Estimated by a model fitted to DFT

Calculations on P on Si's site next to Zn on C's site in 3C-SiC [F-43m] with surrogate hybrid DFT (HSE06) (remark: shallow levels aren't counted) yield a charge-state transition level (2+/+) referenced to the VBM of 0.05 eV.

With ML-estimated hybrid DFT (HSE06), we obtain for a Nb–Te defect pair (Nb_Al–Te_N) in AlN (remark: shallow levels aren't counted) a charge-state transition level (+/0) referenced to the VBM of 4.57 eV.

With ML-hybrid DFT (HSE06), we obtain for an O–Be defect pair (O_Si–Beᵢ) in zinc-blende SiGe (an ordered alloy) (remark: shallow levels aren't counted) a charge-state transition level (2+/0) referenced to the VBM of 0.19 eV.

Calculations on a Cd–Ta defect pair (Cd_Ga–Ta_Ga) in GaN with surrogate hybrid DFT (HSE06) (remark: shallow levels aren't counted) yield a charge-state transition level (+/0) referenced to the VBM of 2.94 eV.

With estimated hybrid DFT (HSE06), we obtain for an In–N defect pair (In_W–N_Se) in 2H-WSe₂ (remark: shallow levels aren't counted) a charge-state transition level (-/2-) referenced to the VBM of 0.68 eV.

With ML-hybrid DFT (HSE06), we obtain for a Ca–P defect pair (Ca_In–P_In) in bixbyite In₂O₃ [#206] (remark: shallow levels aren't counted) a charge-state transition level (2+/+) referenced to the VBM of 0.33 eV.

Calculations on a Ge–Ti defect pair (Ge_C–Ti_C) in C [#227] with estimated hybrid DFT (HSE06) (remark: shallow levels aren't counted) yield a charge-state transition level (+/0) referenced to the VBM of 2.07 eV.

With ML-hybrid DFT (HSE06), we obtain for a W–Na defect pair (W_Ga–Naᵢ) in GaAs (remark: shallow levels aren't counted) a charge-state transition level (+/0) referenced to the VBM of 0.93 eV.

With ML-estimated hybrid DFT (HSE06), we obtain for a Hf–Zn defect pair (Hf_Si–Zn_Si) in alpha-quartz SiO₂ [#154] (remark: shallow levels aren't counted) a charge-state transition level (-/2-) referenced to the VBM of 3.13 eV.

With ML-estimated hybrid DFT (HSE06), we obtain for a vacancy–N defect pair (Vac_O–Nᵢ) in monoclinic ZrO₂ (remark: shallow levels aren't counted) a charge-state transition level (4+/3+) referenced to the VBM of 1.4 eV.

With surrogate hybrid DFT (HSE06), we obtain for a B–In defect pair (B_N–In_B) in hexagonal BN (remark: shallow levels aren't counted) an acceptor ionization energy (0/-) of 3.42 eV.

With ML-hybrid DFT (HSE06), we obtain for a Be–F defect pair (Beᵢ–Fᵢ) in anatase (TiO₂) (remark: shallow levels aren't counted) a charge-state transition level (3+/2+) referenced to the VBM of 0.66 eV.

Calculations on a Se–vacancy defect pair (Se_O–Vac_Si) in zircon-type HfSiO₄ with estimated hybrid DFT (HSE06) (remark: shallow levels aren't counted) yield a charge-state transition level (-/2-) referenced to the VBM of 3.48 eV.

With estimated hybrid DFT (HSE06), we obtain for a Sr–N defect pair (Sr_Ga–Nᵢ) in ZnGaInO₄ [#10] (an ordered alloy) (remark: shallow levels aren't counted) a charge-state transition level (-/2-) referenced to the VBM of 2.73 eV.

Calculations on a complex of a Ga-on-Si substitution and an interstitial vanadium atom in β-Si₃N₄ [#176] with surrogate hybrid DFT (HSE06) (remark: shallow levels aren't counted) yield a charge-state transition level (+/0) referenced to the VBM of 2.98 eV.

Calculations on a Fe–Ta defect pair (Fe_Hf–Ta_Hf) in monoclinic HfO₂ [#14] with ML-predicted hybrid DFT (HSE06) (remark: shallow levels aren't counted) yield a charge-state transition level (-/2-) referenced to the VBM of 5.04 eV.